ML-r2SCAN predicts that RbKCa2Re2O10 (P4/nmm) has a predicted smallest direct gap of 2.61 eV.
ML-HSE06 gives Cu2 O4 Sm1 (#15) (remark: 4f levels left out) a predicted smallest direct gap of 1.83 eV.
ML-HSE06 predicts that Cl2 F2 K6 O1 (#4) has a predicted smallest direct gap of 2.74 eV.
ML-r2SCAN+U predicts that Cd1 Ni2 O4 (#12) has a predicted smallest direct gap of 0.60 eV.
ML-r2SCAN gives Y15WO18(O2)7 (Cm) a predicted smallest direct gap of 1.16 eV.
ML-HSE06 gives Al2 C7 Ca7 S10 Se14 (#12) a predicted smallest direct gap of 2.97 eV.
ML-HSE06 predicts that Na3ScN2 (P-3m1) has a predicted smallest direct gap of 2.17 eV.
ML-HSE06 gives As1 Bi1 Na2 O6 (#14) a predicted smallest direct gap of 1.98 eV.
ML-r2SCAN+U+rVV10 predicts that RbKW3O10 (Pnma) has a predicted smallest direct gap of 3.09 eV.
ML-HSE06+D3 gives Br2 Cl4 Cs1 (#122) a predicted smallest direct gap of 2.63 eV.
ML-rev-vdW-DF2 gives Ca1 Mg1 S2 (#166) a predicted smallest direct gap of 3.44 eV.
ML-HSE06 gives K1 O12 P4 Pr1 (#15) (remark: 4f levels left out) a predicted smallest direct gap of 7.57 eV.
ML-PBEsol gives N5 Si2 (#33) a predicted smallest direct gap of 1.78 eV.
ML-HSE06 gives Cl1 Nb2 O6 Pr1 (#62) (remark: 4f levels left out) a predicted smallest direct gap of 4.02 eV.
ML-r2SCAN+U+rVV10 predicts that Cu1 H1 O4 Se1 Tl1 (#176) has a predicted smallest direct gap of 2.20 eV.
ML-r2SCAN predicts that In3 S3 Sc1 Se3 (#141) has a predicted smallest direct gap of 1.05 eV.